Machine-learning estimates, not calculations

| Crystal | Theory | Remark | Work of separation [J/m²] |
|---|---|---|---|
| Fm-3m Co2FeAl(110) on P41212 SiO2(100) | ML-predicted r2SCAN+rVV10 | this method failed a lab check: work of separation | 2.32 |